Values estimated by a neural network for materials that may not exist (not calculations):

1. Mo2C(010) deposited on Sr2Ta2O7(010), fit 2: ML-r2SCAN+rVV10 (remark: this method failed a lab check) work per unit area to separate the interface into two free surfaces 1.4 J/m^2
2. SrSe(100) deposited on La2Si2O7(011): ML-r2SCAN+rVV10 (remark: this method failed a lab check) work per unit area to separate the interface into two free surfaces 0.7 J/m^2